Neural-network predictions for materials that may not exist (not calculations)

1. bismuth antimonate (BiSbO₄) (space group No. 15), at 300 K: ML-DFT-r2SCAN isotopically pure κ_ph 7.0 W m-1 K-1
2. BiGa₂AlSe₆ (space group No. 15), at 300 K: ML-r2SCAN+rVV10 isotopically pure κ_ph 0.81 W m-1 K-1
3. MgCdS2 (space group I-42d), at 300 K: ML-DFT-r2SCAN isotopically pure κ_ph 8.3 W m-1 K-1
4. FeBi₂Pb₅S₉ (space group No. 8): ML-r2SCAN+rVV10 mean κ_lat at 300 K with no phonon–isotope scattering (r2SCAN phonon BTE) 0.67 W m-1 K-1
5. Se₄O₉ (space group No. 148): ML-r2SCAN+rVV10 mean κ_lat at 300 K with no phonon–isotope scattering (r2SCAN phonon BTE) 1.40 W m-1 K-1
6. Bi₃SbS₆ (space group No. 6), temperature: 300: ML-DFT-r2SCAN mean κ_lat at 300 K with no phonon–isotope scattering (r2SCAN phonon BTE) 1.01 W m-1 K-1
7. Dy3WO6(InO3) (space group P63), at 300 K: ML-DFT-r2SCAN isotopically pure κ_ph 2.33 W m-1 K-1
8. CdMg2S3 (space group Cc), at 300 K: ML-DFT-r2SCAN isotopically pure κ_ph 7.9 W m-1 K-1